Surrogate-model predictions

{"formula": "NbN (100) [Fm3̄m] deposited on RbO (001) [Immm]", "xc": "ML-estimated r2SCAN+rVV10", "remark": "this method failed a lab check: work of separation", "interface separation energy [J/m²]": 0.33}
{"formula": "KBr (100) [Fm3̄m] deposited on MnF₂ (100) [P4₂/mnm]", "xc": "ML-estimated r2SCAN+rVV10", "interface separation energy [J/m²]": 0.29}
{"formula": "Ni (111) [Fm3̄m] deposited on Ni₃N (0001) [P6₃22]", "xc": "ML-estimated r2SCAN+rVV10", "interface separation energy [J/m²]": 4.27}
{"formula": "Ga (001) [Cmce] deposited on Hf (101̄0) [P6₃/mmc]", "xc": "ML-estimated r2SCAN+rVV10", "interface separation energy [J/m²]": 3.09}
{"formula": "TaN (100) [Fm3̄m] deposited on GeSb₂Te₄ (0001) [R3̄m]", "xc": "ML-estimated r2SCAN+rVV10", "remark": "this method failed a lab check: work of separation", "interface separation energy [J/m²]": 0.86}
{"formula": "HfSiS (001) [P4/nmm] deposited on V₃Ge (100) [Pm3̄n]", "xc": "ML-estimated r2SCAN+rVV10", "interface separation energy [J/m²]": 1.86}
{"formula": "Pt₂Si₃ (0001) [P6₃/mmc] deposited on BN (0001) [P6₃/mmc]", "xc": "ML-estimated r2SCAN+rVV10", "remark": "this method failed a lab check: work of separation", "interface separation energy [J/m²]": 0.47}
{"formula": "Al (111) bonded to LiCl (001)", "xc": "ML-estimated r2SCAN+rVV10", "remark": "this method failed a lab check: a work of adhesion's change between two substrates", "work of interfacial separation per unit area [J/m²]": 0.25}
{"formula": "Fe (110) bonded to MgO (001)", "xc": "ML-estimated r2SCAN+rVV10", "remark": "this method failed a lab check: a work of adhesion's change between two substrates", "work of interfacial separation per unit area [J/m²]": 1.21}
{"formula": "YB₄ (001) [P4/mbm] deposited on Nb₃Ge (100) [Pm3̄n]", "xc": "ML-estimated r2SCAN+rVV10", "interface separation energy [J/m²]": 4.53}
{"formula": "ZrAl₃ (001) [I4/mmm] deposited on Sr₃Ti₂O₇ (001) [I4/mmm]", "xc": "ML-estimated r2SCAN+rVV10", "remark": "this method failed a lab check: work of separation", "interface separation energy [J/m²]": 2.02}
{"formula": "CuPd (110) bonded to ZrN (110)", "xc": "ML-estimated r2SCAN+rVV10", "remark": "this method has passed no lab check, and failed one on pairs that react", "work of interfacial separation per unit area [J/m²]": 3.36}
{"formula": "Nb₅Se₄ (110) [I4/m] deposited on TaS₂ (0001) [P6₃/mmc]", "xc": "ML-estimated r2SCAN+rVV10", "interface separation energy [J/m²]": 0.8}
{"formula": "SrCN₂ (011̄2) [R3̄m] deposited on Sr₂TiO₄ (001) [I4/mmm]", "xc": "ML-estimated r2SCAN+rVV10", "interface separation energy [J/m²]": 0.59}
{"formula": "P4/mmm FeNi(101) on P63/mcm Nb5N6(0001)", "xc": "ML-estimated r2SCAN+rVV10", "interface separation energy [J/m²]": 2.27}
{"formula": "BeS (111)B [F4̄3m] deposited on HfSiO₄ (100) [I4₁/amd]", "xc": "ML-estimated r2SCAN+rVV10", "interface separation energy [J/m²]": 1.19}
{"formula": "P-6m2 WC(10-10) on Pnma GaO2H(100)", "xc": "ML-estimated r2SCAN+rVV10", "remark": "this method failed a lab check: work of separation", "interface separation energy [J/m²]": 0.87}
{"formula": "PaIr₃ (110) [Pm3̄m] deposited on Ge (100) [Fd3̄m]", "xc": "ML-estimated r2SCAN+rVV10", "remark": "this method failed a lab check: work of separation", "interface separation energy [J/m²]": 3.96}
{"formula": "Ta₅Si₃ (110) [I4/mcm] deposited on CdSe (112̄0) [P6₃mc]", "xc": "ML-estimated r2SCAN+rVV10", "remark": "this method failed a lab check: work of separation", "interface separation energy [J/m²]": 2.18}
{"formula": "Sc₃InN (111) [Pm3̄m] deposited on Nb₂O₅ (100) [C2/c]", "xc": "ML-estimated r2SCAN+rVV10", "remark": "this method failed a lab check: work of separation", "interface separation energy [J/m²]": 3.45}
{"formula": "Ca₃PN (100) [Pm3̄m] deposited on RbBr (100) [Fm3̄m]", "xc": "ML-estimated r2SCAN+rVV10", "interface separation energy [J/m²]": 0.36}
{"formula": "SrCaSn (100) [Pnma] deposited on CaCrO₄ (110) [I4₁/amd]", "xc": "ML-estimated r2SCAN+rVV10", "interface separation energy [J/m²]": 1.53}
{"formula": "W (100) [Im3̄m] deposited on HfH₂ (101) [I4/mmm]", "xc": "ML-estimated r2SCAN+rVV10", "interface separation energy [J/m²]": 3.92}
{"formula": "Ag (100) [Fm3̄m] deposited on InVO₄ (001) [Cmcm]", "xc": "ML-estimated r2SCAN+rVV10", "remark": "this method failed a lab check: work of separation", "interface separation energy [J/m²]": 1.66}
{"formula": "Pnma CaZrO3(001) on I4mm BaSrTi2O6(100) [perovskite (110)]", "xc": "ML-estimated r2SCAN+rVV10", "interface separation energy [J/m²]": 2.67}
{"formula": "Co₂FeAl (100) [Fm3̄m] deposited on MgH₂ (100) [P4₂/mnm]", "xc": "ML-estimated r2SCAN+rVV10", "remark": "this method failed a lab check: work of separation", "interface separation energy [J/m²]": 2.08}
{"formula": "P4/mmm NbIr(100) on R-3m Ba3Nb2O8(01-12)", "xc": "ML-estimated r2SCAN+rVV10", "remark": "this method failed a lab check: work of separation", "interface separation energy [J/m²]": 1.39}
{"formula": "Rh (100) [Fm3̄m] deposited on InF₃ (101̄4) [R3̄c]", "xc": "ML-estimated r2SCAN+rVV10", "remark": "this method failed a lab check: work of separation", "interface separation energy [J/m²]": 1.34}
{"formula": "Ni₃Sn₄ (100) [C2/m] deposited on RbTmO₂ (101̄1) [R3̄m]", "xc": "ML-estimated r2SCAN+rVV10", "remark": "this method failed a lab check: work of separation", "interface separation energy [J/m²]": 1.19}
{"formula": "Cu₃Au (100) [Pm3̄m] deposited on CuAlO₂ (011̄2) [R3̄m]", "xc": "ML-estimated r2SCAN+rVV10", "remark": "this method failed a lab check: work of separation", "interface separation energy [J/m²]": 1.42}
{"formula": "LaRu₂ (100) [Fd3̄m] deposited on TaN (101̄0) [P6̄m2]", "xc": "ML-estimated r2SCAN+rVV10", "interface separation energy [J/m²]": 2.59}
{"formula": "YGe (111) [Cmcm] deposited on In (001) [I4/mmm]", "xc": "ML-estimated r2SCAN+rVV10", "interface separation energy [J/m²]": 1.28}